Estimates from a network trained on simulations for known or invented materials

hexagonal Li2MnSe3 (space group No. 194) | ML-r²SCAN+rVV10 | shear modulus: 26.3 GPa